Formula, Symmetry, Theory, Remark, Highest-frequency Γ mode without LO–TO splitting [1/cm]
ordered Mg0.5Cd0.5SeO4, "Pnma, orthorhombic", ML-r2SCANh, without LO-TO splitting, 979
Ba2 Ga1 Mo1 O6, "I4/mmm, tetragonal", ML-r2SCAN+U, without LO-TO splitting, 779
LaNbI, R3m, ML-HSE06+D3, without LO-TO splitting, 223
Ag47 Rh1 S24, "Amm2, orthorhombic", ML-HSEsol, without LO-TO splitting, 353
Ag1 F4 K3, "I4/mmm, tetragonal", ML-r²SCAN, without LO-TO splitting, 297
SrNiGe, P4/nmm, ML-r²SCAN, without LO-TO splitting, 226
B4 Ba1 Be1 O8, "P2/m, monoclinic", ML-r²SCAN, without LO-TO splitting, 1379
Cd1 In1 Ir2 Mn1 Sn1, "Pmmn, orthorhombic", ML-r²SCAN, without LO-TO splitting, 226